To the reader: each result here is what a machine-learned model estimates the named functional would give, not a calculation or measurement. Some random noise has been added.

For the bulk-to-interface segregation energy of one P atom in place of a host Ge atom at the buried interface of WGe2-covered Ge(111) (remark: an idealized interface), surrogate r2SCAN yields -1.4 eV.
What does surrogate r2SCAN give for the segregation energy (negative when the best interface site is more stable than a site inside the semiconductor) of Zn at an interstitial site at the V3Ge/SiGe(001) interface (remark: an idealized interface)? -2.40 eV.
Modelling interstitial Ti located at the Si(001)/EuSi2 (ThSi2 type) boundary (remark: an idealized interface) with surrogate r2SCAN, one finds that the bulk-to-interface transfer energy (dopant energy at the best interface site minus that in the semiconductor) is -2.46 eV.
In surrogate r2SCAN, the dopant segregation energy associated with interstitial Sc at the interface that SiGe3(001) forms with amorphous ZrO1.71N0.19 (remark: an idealized interface; a learned potential made the glass) is -4.0 eV.
For a system consisting of substitutional Te on the Si site at the interface of K on Si(001) (remark: an idealized interface), the surrogate r2SCAN segregation energy (final minus initial energy as the dopant leaves the semiconductor interior for the best interface site) is -2.3 eV.
For an interstitial Al atom at an interface site in the ZrGe/Si(111) stack (remark: an idealized interface), we find the surrogate r2SCAN minimum segregation energy (interface minus semiconductor interior, at the most favourable site) to be about -2.3 eV.
For substitutional Se at the interface of Si(110) with an overlayer of SrGe (remark: an idealized interface), we find the surrogate r2SCAN energy of segregation (dopant at the optimal interface site minus dopant in the semiconductor) to be -3.13 eV.
In the surrogate r2SCAN description of one Ta atom in an interstitial position at the junction of Al and Si(110) (remark: an idealized interface), the segregation energy (minimum dopant energy over interface sites minus its energy within the semiconductor) is -2.2 eV.
We consider a single N atom replacing Ge at the Ge(110) face beneath a layer of In (remark: an idealized interface), for which the surrogate r2SCAN segregation energy (energy change on moving the dopant from inside the semiconductor to its most stable interface site) is -2.0 eV.
The surrogate r2SCAN value of the solute segregation energy (energy with the dopant at its preferred interface site less that with it in the semiconductor) for the Sb-on-Si substitution at the interface that SiGe(110) forms with Sn (remark: an idealized interface) is -1.0 eV.
The surrogate r2SCAN number for the segregation energy of the Y3Ge5/Si(111) heterointerface hosting the Se_Si substitutional defect (remark: an idealized interface) is -1.22 eV.
Next is an interstitial Ag atom at the plane of contact between TiIr (relaxed from COD 1523519) and Si(110) (remark: an idealized interface), where surrogate r2SCAN puts the interfacial dopant segregation energy at about -2.0 eV.
Property: bulk-to-interface segregation energy; system: an interface between Na (bcc) and Si(001) containing one Se atom in place of a host Si atom (remark: an idealized interface); surrogate r2SCAN value: -3.4 eV.
Next is the Pt_i defect at the interface that Si(001) forms with ScPd2Ga (relaxed from COD 1523491) (remark: an idealized interface), where surrogate r2SCAN puts the segregation energy per atom (most stable interface position minus a position inside the semiconductor) at -2.0 eV.
